Predictions of a model fitted to DFT for real and hypothetical materials

At the ML-r2SCAN with HSE06 band edges level, NbCo2 on top of AlGaN2(0001) (remark: this method failed a lab check) shows an electron Schottky barrier of 1.55 eV.

According to ML-r2SCAN with HSE06 band edges, LaH2 on top of diamond(001) (remark: this method failed a lab check) has an electron Schottky barrier of 4.27 eV.